Surrogate-model predictions

surrogate r2SCAN+rVV10 gives Pm-3m HoHg (110)/Cc Cu2SiS3 (010) (remark: this method failed a lab check: work of separation) a W_sep of 2.01 J m⁻². surrogate r2SCAN+rVV10 predicts that P6/mmm SrAg5 (0001)/P4/nmm Ta2Se (001) has a W_sep of 0.86 J m⁻². surrogate r2SCAN+rVV10 gives Pbcn BiVO4 (001)/R-3 CaPtF6 (01-12) a W_sep of 0.73 J m⁻². surrogate r2SCAN+rVV10 predicts that the ZrO2 (001) (baddeleyite type)/Al (111) interface (remark: this method failed a lab check: a work of adhesion's change between two substrates) has a W_sep of 1.28 J m⁻². surrogate r2SCAN+rVV10 gives I4/mcm CoSn2 (101)/Fm-3m NaBr (100) (remark: this method failed a lab check: work of separation) a W_sep of 0.25 J m⁻². surrogate r2SCAN+rVV10 predicts that P4/mmm MnAl (001)/Fm-3m NbN (100) has a W_sep of 2.89 J m⁻². surrogate r2SCAN+rVV10 predicts that P-3m1 Ni2In3 (0001)/P63/mcm Y5Si3 (0001) has a W_sep of 2.22 J m⁻². surrogate r2SCAN+rVV10 gives P42/mnm CrO2 (101)/P63/mmc Mg (10-10) a W_sep of 3.08 J m⁻². surrogate r2SCAN+rVV10 predicts that Pnma NaMgF3 (010)/F-43m CuCl (100) has a W_sep of 0.47 J m⁻². surrogate r2SCAN+rVV10 predicts that R-3m PdCoO2 (01-15)/Fm-3m ScSe (100) has a W_sep of 2.87 J m⁻². surrogate r2SCAN+rVV10 gives R32 Ni3Se2 (10-11)/Fd-3m ScNi2 (111) a W_sep of 2.97 J m⁻². surrogate r2SCAN+rVV10 predicts that I-42d SiO2 (100)/R-3 CaMgC2O6 (10-14) has a W_sep of 1.71 J m⁻². surrogate r2SCAN+rVV10 gives C2/c Cu6Sn5 (100)/F-43m BeTe (110) (remark: this method failed a lab check: work of separation) a W_sep of 0.59 J m⁻². surrogate r2SCAN+rVV10 predicts that I4/mmm TiAl3(001) on R-3m Ba3Nb2O8(01-12) (remark: this method failed a lab check: work of separation) has a W_sep of 1.21 J m⁻². surrogate r2SCAN+rVV10 gives P-1 HfZrO4(101) [baddeleyite (-101)] on R-3c AlF3(11-20) a W_sep of 2.04 J m⁻². surrogate r2SCAN+rVV10 gives the spinel-structured MgAl2O4 (001)/Ce (111) interface (remark: this method failed a lab check: a work of adhesion's change between two substrates) a W_sep of 1.14 J m⁻².